Estimated by a model fitted to DFT

Formula; Symmetry; System; Theory; Result
diamond cubic silicon; -; substitutional arsenic atom adjacent to a substitutional nickel atom; surrogate HSE06; E_bind (p-type limit, E_F = E_v, positive if bound) 0.18 eV
polar orthorhombic hafnia; Pca2₁; aluminum dopant on a hafnium site adjacent to an interstitial chromium atom; ML-estimated HSE06; E_bind (Al_Hf′ + Crᵢ•• ⇌ (Al_Hf-Crᵢ)•, positive if bound) 1.32 eV
alpha-aluminum oxide; -; beryllium dopant on an aluminum site adjacent to a zinc dopant on an aluminum site; ML-predicted HSE06; E_bind (Be_Al′ + Zn_Al′ ⇌ (Be_Al-Zn_Al)′′, positive if bound) -0.41 eV
wurtzite gallium nitride; -; indium dopant on a gallium site adjacent to a silicon dopant on a nitrogen site; ML-predicted HSE06; E_bind (In_Ga× + Si_N′ ⇌ (In_Ga-Si_N)′, positive if bound) -0.04 eV
β-gallium(III) oxide; C2/m; sulfur dopant on an oxygen site adjacent to a tantalum dopant on a gallium site; estimated HSE06; E_bind (neutral defects, positive if bound) -0.06 eV
monoclinic HZO; Pc; selenium dopant on an oxygen site adjacent to the hafnium vacancy, long-range-ordered alloy; ML-estimated HSE06; E_bind (E_F = E_v + E_g/2, positive if bound) 2.24 eV